Estimates, from a fitted model

Columns: ML-estimated formation enthalpy [eV/atom]; ML-estimated Debye characteristic temperature [K]
AuI3: -0.06, 104
Er5Pt2: -0.9, 171
rhombohedral Fe2Si6Yb5 (R-3m, rhombohedral): -0.66, 306
C2Ru: 0.26, 732
CsC: -0.02, 123
molybdenum monocarbide: -0.19, 756
Pd4Te: -0.24, 199
Er2O13P4Zr: -3.1, 420